ML estimates for known or invented materials (not simulated directly).

SrRuO4 [I41/amd, #141], at 300 K by ML-r²SCAN => frequency at 90% cumulative lattice thermal conductivity 133 1/cm
Mg4Ga3GeRu8RhAu2 [I4/m, #87] by ML-r²SCAN => ε_2^inter(1 eV) 29.9